# Output of a DFT surrogate for known or invented materials (not calculations)

Compound & Theory & Remark & Result \\
\hline
a-TaGeOx (Ta:Ge = 94:6) & ML-r²SCAN+rVV10 & a learned potential made the glass & ρ 7.29 g cm⁻³ \\
a-Hf-Zr-Sc-Y-O-N (cation ratio Hf:Zr:Sc:Y = 62:17:15:6, N/(N+O) = 0.13) & ML-r²SCAN+rVV10 & a learned potential made the glass & Young's modulus E 148 GPa \\